crystal & space group & case & functional & formation energy [eV] \\
\hline
MgHf3Sb2 & P6_3/mmc, No. 194 & neutral Mg monovacancy (VMg), Mg-rich & ML-DFT (r2SCAN) & 0.80 \\
RbTiCdAs2 & Pmmn, No. 59 & neutral As monovacancy (VAs), As-rich & ML-DFT (r2SCAN) & 2.73 \\
TiSn9O20 & C2/m & neutral O vacancy, O-rich & ML-r2SCAN+U & 4.38 \\
NiW4S8 & R3m, No. 160 & neutral W monovacancy (VW), W-rich & ML-DFT (r2SCAN) & 4.02 \\
Pd2CoRu3B4 & P-4m2 & neutral B vacancy, B-rich & ML-DFT (r2SCAN) & 1.06 \\
Hf5CN4 & R-3m, No. 166 & neutral C monovacancy (VC), C-rich & ML-DFT (r2SCAN) & 2.14 \\
Cr2Sn7BiAu14 & P4/nmm, No. 129 & neutral Au monovacancy (VAu), Au-rich & ML-DFT (r2SCAN) & 0.21 \\
HgSiB2Se6 & P1, No. 1 & neutral Se monovacancy (VSe), Se-rich & ML-DFT (r2SCAN) & 1.73 \\